Source of all values: a machine-learned model estimating the named method's output, not calculations or measurements. Some random noise has been added.

ML-r2SCAN | one B atom in place of a host Si atom at the interface of Al on Si(110) (remark: an idealized interface) | dopant segregation energy (best interface site relative to the semiconductor interior, negative if the interface is preferred) | -0.92 eV
This section concerns an interface between Ni and Si(001) containing a single Bi atom replacing Si (remark: an idealized interface), whose energy of segregation (dopant at the optimal interface site minus dopant in the semiconductor) in ML-r2SCAN is -1.83 eV.
The ML-r2SCAN functional places the segregation energy (dopant energy at the best interface site minus that inside the semiconductor) for a substitutional Mg atom at the Bi/Si(001) interface (remark: an idealized interface) at about -1.96 eV.
According to ML-r2SCAN, the dopant segregation energy for the Au interstitial at the interface between Hf5Ge3 (Mn5Si3 type) and Si(001) (remark: an idealized interface) equals -2.9 eV.
The energy of segregation (dopant at the optimal interface site minus dopant in the semiconductor) that ML-r2SCAN assigns to Nb at an interstitial site at the interface between YSn3 (relaxed from COD 4343790) and SiGe(001) (remark: an idealized interface) is -1.1 eV.
The ML-r2SCAN data give the segregation energy (negative when the best interface site is more stable than a site inside the semiconductor) for Hf at an interstitial site in the interfacial region of Nb5Si3 (relaxed from COD 1528784)/Ge(111) (remark: an idealized interface) as -2.64 eV.
In the case of substitutional P located at the Si(111)/PdGa (relaxed from COD 8103055) boundary (remark: an idealized interface), the best-site segregation energy from ML-r2SCAN is -0.4 eV.
With ML-r2SCAN, the interface segregation energy (referenced to the dopant inside the semiconductor, negative if the best interface site attracts it) for an interstitial S atom at the amorphous Si0.9Ge0.1O2/Si(001) interface (remark: an idealized interface; a learned potential made the glass) is about -1.56 eV.
Method: ML-r2SCAN; property: segregation energy per dopant atom; structure: an extra O atom between lattice sites at the V3Si/Si(110) interface (remark: an idealized interface); value: 0.1 eV.
ML-r2SCAN predicts the interface segregation energy for Cl at an interstitial site where Sn meets Si(110) (remark: an idealized interface) to be -2.56 eV.
Applied to substitutional S on the Si site placed at the ScAs (rock salt)-on-Si(001) interface (remark: an idealized interface), ML-r2SCAN gives the dopant segregation energy (best interface site relative to the semiconductor interior, negative if the interface is preferred) as -1.58 eV.
For the Y2In/SiGe(001) interface with substitutional Sn (remark: an idealized interface), the ML-r2SCAN solute segregation energy (energy with the dopant at its preferred interface site less that with it in the semiconductor) is 0.2 eV.
